Estimates, from a fitted model

ML-estimated thermal conductivity [W/(m K)]:
GaNiZr: 12
Ce0.97La0.03O1.99: 10
Sn2Te6Zn3: 1.5
Gd2GeTeO4: 2.1
BaFPbSbS3 (P4/nmm): 0.67
CoSiZn: 28
AsPdY: 2.4
AsKS2: 1.5